Predictions of a model fitted to DFT (not first-principles results):

[ML-r2SCAN+U] Cu2NiMn3O8 (P42/nnm): spin polarization of the density of states at the Fermi level = 98 %
[ML-r2SCAN+rVV10] LaPt2 (100)/AuSn4 (010) junction: smallest cross-interface atomic separation = 2.68 Å
[ML-r²SCAN] MnNiSe2O8 (P21), evaluated at temperature T = 300 K: frequency below which phonons contribute 50% of κL = 53.2 cm-1
[ML-r²SCAN] YMg4Zr (P4/mmm): average interband ε₂ between 800 and 2500 nm = 39.2
[ML-r2SCAN+rVV10 shifted to the HSE06 gap] Tl8Cu7NiSn4S14O2 (P-1): refractive index extrapolated to infinite wavelength = 2.90
[ML-r²SCAN] Th4Rh7P6 (Im-3m): solar absorptance of an opaque sample = 49.3 %
[ML-r2SCAN+rVV10] Ge2O3S (P1): Debye temperature θD from the average phonon frequency = 715 K
[ML-r2SCAN+U] BaSn2Fe(NbO4)3 (Imma): density of states effective mass for electrons = 2.7 m0